Estimates from a network trained on simulations for possibly hypothetical materials (not calculations).

* amorphous SiO2/HfO2 with an oxide layer of 75% Zr and 25% Ge: ML-r2SCAN (remark: a learned potential made the glass; this method failed a lab check; the HfO2 is largely crystalline) V_th shift -0.095 V
* amorphous SiO2/HfO2 with a mixed-oxide dipole layer (50% Ce, 50% Ta): ML-r2SCAN (remark: a learned potential made the glass; this method failed a lab check; the HfO2 is largely crystalline) V_th shift -0.438 V